Estimates from a network trained on simulations for real and hypothetical materials.

| Formula | Method | Remark | Unrelaxed work of separation [J/m²] |
|---|---|---|---|
| TlW on amorphous SiO2 | ML-r²SCAN | a learned potential made the glass | 0.16 |
| HfO2/SbTi interface, with 2 interfacial O atoms per nm² | ML-r²SCAN | a learned potential made the glass | 2.45 |
| SiO2/Cd3Ir interface | ML-r²SCAN | a learned potential made the glass | 0.21 |
| ZrO2/ZnCa interface | ML-r²SCAN | a learned potential made the glass | 2.92 |
| HfRu on amorphous Al2O3 | ML-r²SCAN | a learned potential made the glass | 2.98 |
| ZrO2/MnTl interface, with 2 interfacial O atoms per nm² | ML-r²SCAN | a learned potential made the glass | 1.27 |
| Al2O3/largely disordered CrHf interface | ML-r²SCAN | a learned potential made the glass | 4.17 |
| ZrO2/Ta3Sc interface | ML-r²SCAN | a learned potential made the glass | 4.24 |